Values estimated by a neural network for possibly hypothetical materials.

| crystal | functional | remark | result |
|---|---|---|---|
| In$_{0.125}$Al$_{0.875}$N/Al$_{0.75}$Ga$_{0.25}$N heterostructure (substrate: GaN(0001)) | ML-HSE06 + spin-orbit coupling | this method failed a lab check | conduction band offset of Al$_{0.75}$Ga$_{0.25}$N with respect to In$_{0.125}$Al$_{0.875}$N 0.3 eV |
| InAs0.125P0.875/In0.6875Al0.0625Ga0.25As on InP(110) | ML-HSE06 + spin-orbit coupling | this method failed a lab check | conduction band offset of In$_{0.6875}$Al$_{0.0625}$Ga$_{0.25}$As with respect to InAs$_{0.125}$P$_{0.875}$ -0.2 eV |
| CdTe/Hg$_{0.125}$Mg$_{0.875}$Te heterostructure (substrate: CdTe(110)) | ML-HSE06 + spin-orbit coupling | this method failed a lab check | conduction band offset of Hg$_{0.125}$Mg$_{0.875}$Te with respect to CdTe 0.6 eV |
| In$_{0.25}$Ga$_{0.75}$Sb/In$_{0.75}$Al$_{0.25}$P heterostructure (substrate: In$_{0.125}$Al$_{0.875}$Sb(001)) | ML-HSE06 + spin-orbit coupling | this method failed a lab check | conduction band offset of In$_{0.75}$Al$_{0.25}$P with respect to In$_{0.25}$Ga$_{0.75}$Sb -0.1 eV |